Machine-learning estimates for real and hypothetical materials (not simulated directly).

[ML-r²SCAN] SrIr12B6 in R-3m: transport spin polarization Pt = 14 %
[ML-r²SCAN] MgCuBi in F-43m: transport spin polarization Pt = 20 %